Machine-learning estimates for possibly hypothetical materials (not calculations):

solid solution of thallium in tungsten at a temperature of 400 K
functional: ML-DFT-r2SCAN
free energy of grain boundary segregation: -1.88 eV